Learned estimates of DFT results for real and hypothetical materials (not simulated directly).

Q: What does ML-r2SCAN meta-GGA give for CoIn in contact with amorphous SiO<sub>2</sub> (remark: a learned potential made the glass)?
A: The unrelaxed work of separation is 0.04 J/m².

Task: estimate the ML-r2SCAN meta-GGA result for Pt<sub>3</sub>Sc in contact with amorphous ZrO<sub>2</sub>, with 4.5 interfacial O atoms per nm² (remark: a learned potential made the glass).
Answer: unrelaxed work of separation 3.88 J/m²

Q: What does ML-r2SCAN meta-GGA give for Ir<sub>3</sub>Ru in contact with amorphous SiO<sub>2</sub> (remark: a learned potential made the glass)?
A: The unrelaxed work of separation is 0.66 J/m².

Task: estimate the ML-r2SCAN meta-GGA result for Ni<sub>3</sub>Y in contact with amorphous HfO<sub>2</sub> (remark: a learned potential made the glass).
Answer: unrelaxed work of separation 2.96 J/m²

Q: What does ML-r2SCAN meta-GGA give for MoSi on amorphous Al2O3 with 2 O/nm² between them (remark: a learned potential made the glass)?
A: The unrelaxed work of separation is 1.73 J/m².

Task: estimate the ML-r2SCAN meta-GGA result for crystalline MoRu in contact with amorphous HfO<sub>2</sub>, with 7 interfacial O atoms per nm² (remark: a learned potential made the glass).
Answer: unrelaxed work of separation 2.49 J/m²

Task: estimate the ML-r2SCAN meta-GGA result for largely disordered AgPb in contact with amorphous HfO<sub>2</sub> (remark: a learned potential made the glass).
Answer: unrelaxed work of separation 0.34 J/m²

Q: What does ML-r2SCAN meta-GGA give for Ta<sub>3</sub>Nb in contact with amorphous SiO<sub>2</sub> (remark: a learned potential made the glass)?
A: The unrelaxed work of separation is 2.57 J/m².

Task: estimate the ML-r2SCAN meta-GGA result for Ba<sub>3</sub>Bi in contact with amorphous HfSiO<sub>4</sub> (remark: a learned potential made the glass).
Answer: unrelaxed work of separation 2.37 J/m²

Q: What does ML-r2SCAN meta-GGA give for GaTi in contact with amorphous ZrO<sub>2</sub> (remark: a learned potential made the glass)?
A: The unrelaxed work of separation is 2.59 J/m².

Task: estimate the ML-r2SCAN meta-GGA result for crystalline Hf3MoC4 on amorphous ZrO2 (remark: a learned potential made the glass).
Answer: unrelaxed work of separation 2.22 J/m²

Q: What does ML-r2SCAN meta-GGA give for Al<sub>3</sub>La in contact with amorphous HfO<sub>2</sub>, with 2 interfacial O atoms per nm² (remark: a learned potential made the glass)?
A: The unrelaxed work of separation is 2.57 J/m².